{"compound": "InTiCaSb3O10(100) surface", "space_group": "P2_1", "system": "from the bulk band edges", "method": "ML-HSE06", "ionization energy [eV]": 6.2}
{"compound": "HfSi2O6(110) surface", "space_group": "C2/c", "system": "from the bulk band edges", "method": "ML-r2SCAN", "ionization energy [eV]": 7.4}
{"compound": "BaSnV2O8(100) surface", "space_group": "C2/m", "system": "from the bulk band edges", "method": "ML-HSE06", "ionization energy [eV]": 9.8}
{"compound": "MoNbO4(110) surface", "space_group": "Pbcn", "system": "from the bulk band edges", "method": "ML-r2SCAN", "ionization energy [eV]": 5.5}